Machine-learning estimates (not simulated directly)

Formula & Space group & Functional & Energy of formation [eV/atom] \\
\hline
Ac2O2(CN2) & Immm & ML-DFT (r2SCAN) & -2.28 \\